Estimates, from a fitted model

compound | ML-estimated thermal conductivity [W/m·K]
CoSb0.9Bi0.1S is 5.0
Mg3As3ClS10 is 1.44
AlGe0.16Si1.84HO6 is 3.91
Ca2.958Mn0.003Fe0.0941Cr0.005Al1.94Si3O12 (space group Ia-3d, No. 230) is 7.3
BeGeAs2 is 37.1
TlBiO3 is 1.18
Gd0.4Cr0.6InO3 (space group Pnma, No. 62) is 2.95
Nd3Fe5Ca4Sb4O26 is 3.22